Values estimated by a neural network for materials that may not exist (not first-principles results).

Calculations on C6H14N2O9 in C2/c, No. 15 with ML-r²SCAN yield a predicted least direct gap of 4.4 eV.

Calculations on Sr3As2O8 in R-3m, No. 166 with ML-HSE yield a predicted least direct gap of 6.2 eV.

Calculations on Li2V(SeO3)(AsO4) in P21 with ML-r2SCAN+U yield a predicted least direct gap of 2.5 eV.

Calculations on HfHgP4S7 in P21/m with ML-HSE yield a predicted least direct gap of 2.2 eV.

Calculations on Na2ZnSnTe2S2 in P1, No. 1 with ML-r2SCAN+rVV10 yield a predicted least direct gap of 1.9 eV.

With ML-r²SCAN, we obtain for AuAlO2 in P21 a predicted least direct gap of 1.4 eV.

Calculations on C16H14O4 in P-1, No. 2 with ML-HSE yield a predicted least direct gap of 3.4 eV.

Calculations on Cs2NaLi3Sb2 (cesium sodium lithium antimonide) in Pm, No. 6 with ML-HSE yield a predicted least direct gap of 1.3 eV.

With ML-HSE, we obtain for Cs2TlGeOF5 in I4mm a predicted least direct gap of 5.2 eV.

Calculations on Ga4As3P in I-42m with ML-HSE yield a predicted least direct gap of 1.8 eV.

With ML-HSE, we obtain for N18H12O6Ge in P-1, No. 2 a predicted least direct gap of 4.5 eV.

Calculations on Ca3BeV4O14 in P1 with ML-r2SCANh yield a predicted least direct gap of 4.3 eV.

Calculations on Ac2CaN2I2 in I4/mmm with ML-HSE yield a predicted least direct gap of 2.0 eV.

With ML-HSE, we obtain for LiCu2AgO4 (lithium copper silver oxide) in Cmm2, No. 35 a predicted least direct gap of 1.8 eV.

With ML-HSE, we obtain for Y(SeO3)F in P21/m a predicted least direct gap of 5.7 eV.

Calculations on HgBeSe2 (mercury beryllium selenide) in Pmc21, No. 26 with ML-r²SCAN yield a predicted least direct gap of 1.1 eV.